In place of calculations or measurements, all entries below give a machine-learned model's estimate of what the named method would yield. Some random noise has been added.

Next is interstitial sulfur at an interface site in the HfGe/Si(111) stack (remark: an idealized interface), where ML-estimated DFT (r2SCAN) puts the segregation energy per dopant atom at -1.6 eV.
If ML-estimated hybrid DFT (HSE06) is used for a vacant site bordered by one Sn and two Sb in substitutional positions in diamond cubic Si, the resulting full dissociation energy (cost of separating the cluster into a vacancy and individual dopants, all neutral) is about 3.9 eV.
Note that the ML-estimated DFT (r2SCAN) bulk-to-interface transfer energy (dopant energy at the best interface site minus that in the semiconductor) for antimony substituting for Si at the Si(110) face beneath a layer of SrGe (remark: an idealized interface) is -1.4 eV.
The short answer is that the ML-estimated DFT (r2SCAN) interface segregation energy for the Na (bcc)/Ge(110) heterointerface hosting substitutional silicon (remark: an idealized interface) is 0.0 eV.
What does ML-estimated r²SCAN+rVV10 give for the separation energy per unit area (after relaxation, impurity kept on the side that minimizes the energy) of the CuPd(110)-on-GeO2(110) (rutile type) interface carrying boron impurities at 5.6e14 cm⁻² (remark: this method failed a lab check: a work of adhesion's change between two substrates)? about 1.9 J m-2.
The ML-estimated hybrid DFT (HSE06) result for the binding energy (neutral defects, positive = bound) of Ta on Ge's site next to Zn on Ge's site in diamond-cubic Ge (Fd-3m) is about 0.8 eV.
Method: ML-estimated r²SCAN+rVV10; property: relaxed separation work; structure: an interface holding chlorine at 11.1 atoms per nm² between Fe(110) and caesium chloride-type RuSi(110) (remark: this method has passed no lab check, and failed one on pairs that react); value: about 0.6 J m-2.
With exchange and correlation described by ML-estimated hybrid DFT (HSE06), the interstitial trapping energy for the complex formed when the H_i defect joins the Ga3V complex in diamond cubic silicon (#227) (remark: all defects neutral) is about 2.15 eV.
The ML-estimated DFT (r2SCAN) segregation energy (energy change on moving the dopant from inside the semiconductor to its most stable interface site) for one zirconium atom in an interstitial position at an interface site in the Y5Ge3/Si(100) stack (remark: an idealized interface) is -0.9 eV.
With exchange and correlation described by ML-estimated hybrid DFT (HSE06), the cumulative binding energy for a cluster of one Sb and one Zn substituted next to a vacancy in diamond cubic Si (Fd-3m) (remark: all defects neutral) is 3.7 eV.
When a single tin atom replacing Si at the interface of Mo3P on Si(111) (remark: an idealized interface) is treated with ML-estimated DFT (r2SCAN), the dopant segregation energy (positive if the dopant prefers the semiconductor interior to every interface site) is -0.18 eV.
For the dopant-decorated vacancy SiAs2V in diamond-cubic germanium (Fd-3m), we find the ML-estimated hybrid DFT (HSE06) total binding energy (fully separated minus clustered, neutral charge states throughout) to be 2.8 eV.
The association energy (neutral pair from neutral constituents, > 0 is attractive) that ML-estimated hybrid DFT (HSE06) assigns to a Moᵢ-Se(O) pair in tetragonal strontium titanium oxide is 1.23 eV.
Our ML-estimated hybrid DFT (HSE06) estimate of the Eb (neutral defects, energy released on pairing) for the gold–iron complex (Au_i–Fe_i) in Ge is 0.70 eV.
In ML-estimated hybrid DFT (HSE06), the association energy for neutral defects (positive means attraction) associated with the P_{Ga}–Pt_{Ga} pair in monoclinic gallium(III) oxide is 0.1 eV.
